# Values estimated by a neural network for real and hypothetical materials

According to ML-r2SCAN meta-GGA, a dilute solid solution of aluminum in face-centered cubic zinc has an enthalpy of dissolution of the solute from its elemental form of 0.05 eV.
At the ML-r2SCAN meta-GGA level, Rb₂PbF₄ (rubidium lead fluoride) (Pbam, no. 55) shows an electron band mass of 1.00 m_e.
At the ML-r2SCAN meta-GGA level, V₂AlC on c-BN(110) shows an interface energy E_int of 2.77 J m⁻².
According to ML-r2SCAN+rVV10 with HSE06 band edges, Ta₂N(101̄0)/Sr₃GaN₃(0001) (remark: this method failed a lab check) has a barrier height Φ_Bn of -0.54 eV.
At the ML-r2SCAN+rVV10 level, amorphous 58ZrO₂–38.3HfO₂–3.6Al₂O₃ (mol%) (remark: a learned potential made the glass) shows a formation energy of -3.66 eV atom⁻¹.
According to ML-r2SCAN+rVV10, an Ir(100) contact to ML phosphorene has a W_ad (unrelaxed) of 4.62 J m⁻².
According to ML-r2SCAN+rVV10, amorphous Sb₆₀Si₉Se₃₁ (remark: a learned potential made the glass) has a formation energy of -0.05 eV atom⁻¹.
According to ML-r2SCAN+rVV10, without spin-orbit coupling, averaged at 300 K, over all directions, Fr3CsK4Nb4Ag4Se16 (P-1) has a direction-averaged hole mass of 3.3 m_e.
According to ML-r2SCAN meta-GGA, HfNb₄C₅ (hafnium niobium carbide) (Immm, no. 71) has a shear modulus of elasticity of 212 GPa.
According to ML-r2SCAN+rVV10 with HSE06 band edges, Fd-3m Ge(100) on I41/amd TiO2(112) has a VBO (Ge − TiO₂) of 3.35 eV.
At the ML-r2SCAN+rVV10 level, amorphous Zr52K29P19 oxide (remark: a learned potential made the glass) shows a formation energy of -3.18 eV atom⁻¹.
According to ML-r2SCAN+rVV10, Ru₅Si₃(110) grown on SnSe₂(0001) (remark: this method failed a lab check) has a W_sep of 2.21 J m⁻².